Estimates, from a fitted model

Columns: ML-estimated fusion temperature [kelvins]; ML-estimated formation enthalpy per atom [eV/atom]; ML-estimated Debye temperature [K]
La6MoO12 | 2173 -3.5 380
MnNiSn | 1260 -0.22 306
Al7Ir5 | 1973 -0.9 375
ordered Si0.4Sn0.6O2 | 1907 -2.4 633
Cs3Ce4Y2Si2I13 | 1060 -1.6 118
K2Ba2Sr4Te6S | 1524 -1.8 176
Sr3MoSe6 | 1334 -1.5 192
ZnGa2Bi2Se7 | 1064 -0.56 196